These calculated values have been blurred a little, so none is exact.

According to approximate r²SCAN, the segregation energy (from the interior of Si0.75Ge0.25) for Mg in place of Ge or Si at the interface of Si0.75Ge0.25 on Si(110) (1.19×10¹⁴ per cm²) (remark: another sort of site lies lower; the alloy is an ordered stand-in) equals about 0.05 eV.
In approximate r²SCAN, the migration barrier (within the (0 0 1) plane) associated with Hf hopping between interstitial positions in GeO2 (No. 136, rutile, 2+ charge state) (remark: At the lowest form or the saddle a carrier is only weakly bound, and spreads over much of the supercell) is about 2.98 eV.
In the approximate r²SCAN description of Cd in place of Ga or In at the interface of In0.25Ga0.75N on GaN(0001) (2.85×10¹⁴ per cm²) (remark: a nearly equal site gives another shift), the shift of the band offsets (In0.25Ga0.75N less GaN) is 0.18 eV.
The short answer is that the approximate r²SCAN energy relative to the main interface site (in place of Ga, in the first atomic layer of GaAs) for zinc sitting on aluminum or gallium sites where the Al0.25Ga0.75As layer meets the underlying GaAs(001) (sheet concentration of 1.56×10¹⁴ atoms/cm²) is about -0.02 eV.
The table lists the approximate r²SCAN (Ansatz, on VASP's structure, cells: 2) segregation energy from the bulk for arsenic replacing silicon at site 2 (surrounded by 1 Co and 4 Si) in atomic plane 2 of sample 1 of an amorphous Co0.50Si0.50 contact on silicon as -0.6 eV.
The entry for Cmcm TaB(010) on Fm-3m TiN(100) records the approximate r²SCAN+rVV10 work of separation as about 2.92 J/m².
The approximate r²SCAN prediction for the metastable transition level above valence band (+4/+3) of a nearest-neighbor Ca_Zr–N_O pair in monoclinic ZrO2 (No. 14) is about -0.63 eV.
According to approximate HSE06, the metastable transition level below conduction band (0/-1) for a nearest-neighbor Zr_Hf–H_i pair in o-HfO2 (No. 29) equals about 3.30 eV.
For the migration barrier (along [0 0 1]) of C hopping between interstitial positions in TiO2 (No. 136, rutile, 4+ charge state), approximate r²SCAN yields 1.1 eV.
Question: For the RbPrSe2(0001) (R-3m)/TiS2(0001) (P-3m1) interface (remark: 4f levels left out), what is the conduction offset (film less substrate) in approximate r²SCAN+rVV10 with HSE06 band edges? Answer: 2.2 eV.
We consider Mg on C's site next to S on C's site in C (Fd-3m), for which the approximate HSE06 transition level below conduction band (+1/0) is 4.45 eV.
For a nearest-neighbor C_N–V_N pair in sinoite (Si2N2O) (remark: C_N–v_N can rearrange into a lower defect; v_N can rearrange into a lower defect), the binding energy (positive if they attract) (C_N(+1) + v_N(+1) → C_N–v_N(+2)) at the approximate PBE0 level of theory is about 0.6 eV.
Question: For B for Ge in the film (site 5, with 3 Ti, 2 Ge and 1 Si as neighbours) at a contact of amorphous Ti0.33(Si,Ge)0.67 on Si0.5Ge0.5, sample 4, what is the shift of the electron barrier in approximate HSE06 + spin-orbit coupling? Answer: 0.04 eV.
What does approximate r²SCAN+rVV10 with HSE06 band edges give for the conduction offset (film less substrate) of the GaSe(0001) (P63/mmc)/Te2O5(001) (P21) interface? about 1.34 eV.
For Sr on Hf's site next to a vacancy of O in HfO2 (Pca21), we find the approximate HSE06 transition level above valence band (-1/-2) to be about 5.12 eV.
